Learned estimates of DFT results:

Formula  Symmetry  System  Method  Remark  Result
amorphous 53TiO2·20.5La2O3·26.5ZrO2  -  -  ML-r2SCAN with HSE06's shift  a learned potential made the glass; this method failed a lab check  estimated Tauc optical gap 4.5 eV
non-crystalline Si₀.₈Al₀.₁₆La₀.₀₄O₁.₉  -  -  ML-HSE  a learned potential made the glass  estimated bandgap energy with band tails included 5.9 eV
Ca₄GeTe₅  R3̄m  -  ML-r²SCAN  -  total (electronic + ionic) dielectric constant 36
ordered CdTe₀.₅Se₀.₂₅S₀.₂₅  I4̄2m  -  ML-r2SCAN+rVV10  -  Tr(κ_L)/3 of the isotopically pure material at 300 K (BTE, r2SCAN functional) 3 W/m·K
Nb₂HfO₆Te  R3  -  ML-HSE  -  total (electronic + ionic) dielectric constant 25
Nb3Mn8In  Cm  (22-1) surface  ML-r²SCAN  -  electron work function 4.1 eV
Cr3Pt7  C2/m  (041) surface  ML-r²SCAN  -  γ_surf 2.1 J/m2
PdRaF₄  Cmc2₁  -  ML-HSE  -  estimated VBM–CBM gap 3.7 eV
non-crystalline Al₀.₄₂Mg₀.₄₁Bi₀.₁₇O₁.₂₉₅  -  -  ML-r2SCAN with HSE06's shift  a learned potential made the glass; this method failed a lab check  estimated Tauc optical gap 4.1 eV
PuK₂I₅Cl  Pm  -  ML-r2SCAN+rVV10  -  effective mass of electrons 12 m₀
laitakarite (Bi₄Se₂S)  -  (101̄1) surface plane  ML-r2SCAN+rVV10  -  γ_surf 0.5 J/m2
Sc12Ag4Se7S11  Pmmn  -  ML-r²SCAN  -  electron-phonon resistivity at 300 K 76 μΩ-cm
amorphous TiZrO₄ on 4H-SiC  -  -  ML-r2SCAN with hybrid band edges  a learned potential made the glass; this method failed a lab check  conduction band discontinuity (barrier for electrons) -0.2 eV
SnGaO₃  P3̄1m  calculated at 300 K  ML-r²SCAN  -  lattice contribution to thermal conductivity in the isotopically pure limit 18 W/m·K
Ir(111) on B-ended VB2(0001) (aluminium diboride structure)  -  -  ML-r2SCAN+rVV10  this method failed a lab check  separation work 4.3 J/m2
Sn₇Ti₃O₂₀  Cmmm  migration of the tin vacancy, ion charge: 2, path: the easiest  ML-r2SCAN on a learned potential's paths  -  E_m 2.4 eV
GaAs0.0625Sb0.9375/Hg0.5Zn0.5S0.3125Se0.6875 on InP(110)  -  -  ML-HSE06+SOC  this method failed a lab check  band offset CBM(Hg₀.₅Zn₀.₅S₀.₃₁₂₅Se₀.₆₈₇₅) − CBM(GaAs₀.₀₆₂₅Sb₀.₉₃₇₅) -0.9 eV
SrO  Pbcm  migration of the strontium vacancy, ion charge: 2, path: the easiest  ML-r2SCAN+rVV10 on a learned potential's paths  -  E_m 1.1 eV
SrHf(BO3)2  R-3  B vacancy  ML-HSE  further charges may be stable  (0/1−) charge transition level above the VBM 2.6 eV
film of Mn₂Au(001) (I4/mmm) on Li₃P(0001) (P6₃/mmc)  -  -  ML-r2SCAN+rVV10 with HSE06 band edges  this method failed a lab check  Φ_Bn 0.0 eV
MoAuMn  F4̄3m  -  ML-r²SCAN  -  ħω_p 3.6 eV
amorphous Al₂O₃ covered by crystalline Zr₃MoC₄  -  -  ML-r²SCAN  a learned potential made the glass  ideal work of separation with unrelaxed surfaces 1.4 J/m2
amorphous Ga11Se77Te12  -  -  an ML model of a learned potential  -  volumetric mass density 4.5 g/cc
Sr2MgHgSe2O2  Imm2  -  ML-r2SCAN and r2SCAN+rVV10  -  total (electronic + ionic) dielectric constant 15
CdCl₂ (2L)  -  -  ML-r2SCAN+rVV10  this method failed a lab check  work of adhesion (W_ad) 0.18 J/m2
HfCdBaO₄  Cmcm  -  ML-r²SCAN  -  effective mass of electrons 0.4 m₀
chalcopyrite AlLiTe₂  -  aluminum antisite on the tellurium site, in the growth environment that most promotes this defect  ML-r2SCAN+rVV10 with HSE06 band edges  further charges may be stable  formation energy (E_F = E_g/2) 3.1 eV
Al0.0625Ga0.9375As0.1875Sb0.8125/In0.875Ga0.125P on In0.9375Ga0.0625As(110)  -  -  ML-HSE06+SOC  this method failed a lab check  band offset CBM(In₀.₈₇₅Ga₀.₁₂₅P) − CBM(Al₀.₀₆₂₅Ga₀.₉₃₇₅As₀.₁₈₇₅Sb₀.₈₁₂₅) -0.5 eV
amorphous Si80Hf20 oxynitride with 37% N  -  -  ML-r2SCAN+rVV10  a learned potential made the glass  per-atom formation energy -2.3 eV/atom
Hf₃Rh₅ on a Si(110) substrate, with segregated In  -  -  ML-r²SCAN  -  areal energy density of the interface 0.3 J/m2
AlNiSe₂  I4/mcm  calculated at 300 K  ML-r2SCAN+rVV10  -  lattice contribution to thermal conductivity in the isotopically pure limit 4 W/m·K
CuTlSe  P4/nmm  -  ML-r2SCAN+rVV10  -  modulus of rigidity (G) 12 GPa